Estimates, from a fitted model

Columns: ML-estimated Debye temperature [K]; ML-estimated thermal conductivity λ [W m⁻¹ K⁻¹]; ML-estimated volume per atom [Å³]
Rb<sub>4</sub>Bi<sub>23</sub> = 105 7.6 34.9
NiRuVSi = 353 6.9 12.29
Ti0.15Zr0.85B1.97 = 950 96 10.02
Zr<sub>0.15</sub>Cr<sub>0.85</sub> = 453 19.0 13.59
YAgGe<sub>3</sub> = 287 14.5 19.71
V<sub>3</sub>Ag<sub>2</sub> = 317 23.2 15.21
Re1.9Fe0.1GeC = 335 12.1 12.61
Na<sub>4</sub>Ag<sub>5</sub>B<sub>3</sub>O<sub>9</sub> = 259 1.28 13.38
Ho<sub>2</sub>Nd<sub>3</sub>Si<sub>4</sub> = 303 6.4 23.9
Dy<sub>2</sub>Si<sub>0.05</sub>Ni<sub>1.89</sub>Cd = 242 17.7 20.0
Mn<sub>2.66</sub>B<sub>2</sub>Fe<sub>0.2</sub>Rh<sub>4.8</sub> = 367 13.5 12.18
Pt<sub>3</sub>As = 205 3.36 15.31
NdFeS2O = 302 2.07 17.66
CoSiLu (P4/nmm, tetragonal) = 353 8.9 16.05
Mo<sub>3</sub>Se<sub>4</sub>Au<sub>2</sub> = 206 1.51 19.88
Na<sub>6</sub>NiGe<sub>2</sub> = 244 2.98 25.8
Ta2V2.45Si1.55 = 385 14.6 14.75
In<sub>0.24</sub>Cu<sub>0.6</sub>Sn<sub>0.1552</sub>Pb<sub>0.0048</sub> = 255 55 16.12
ZnPrLiTe<sub>3</sub> (Cmcm, orthorhombic) = 194 0.91 28.5
LiReO<sub>3</sub> = 491 10.3 9.93
Ba3ZrZn7Pd3O18 = 375 1.64 12.87
MgSb = 248 2.90 27.2
Fe<sub>0.52</sub>Cr<sub>1.48</sub>O<sub>3</sub> (R-3c, rhombohedral) = 637 9.4 9.84
Co<sub>2</sub>AlC = 540 26.0 10.07
TiRh<sub>2</sub>Ge = 344 6.4 13.99
PrSbS (P4/nmm, tetragonal) = 263 12.1 25.3
TaReGe = 303 7.6 15.57
Ge<sub>3</sub>Mo<sub>3</sub>Pb<sub>2</sub> = 280 7.6 18.14
Te<sub>0.97</sub>S<sub>0.03</sub> = 150 1.49 33.8
H<sub>2</sub>NiB<sub>2</sub> (Immm, orthorhombic) = 610 32.5 6.53
CdRu = 287 33.2 16.75
TiHfGeN = 406 23.8 13.89